TiNi2Ga on top of SiGe(110) was studied in ML-r²SCAN, where its interfacial energy γ equals 0.5 J/m2.

Interstitial lanthanum in paraelectric LaGeBO5 was studied in ML-HSE06 (remark: further charges may be stable), where its (0/-) defect level above the top of the valence band equals 4.8 eV.

the CdCl2(0001) (R-3m)/Bi2Se3(0001) (R-3m) heterojunction was studied in ML-r²SCAN+rVV10 with HSE06 band edges, where its VBM of CdCl2 relative to Bi2Se3 equals -3.0 eV.

Within ML-r²SCAN, ZrGa2 in #63 is found to have an average linear thermal expansivity at T = 300 K of 12 ppm/°C.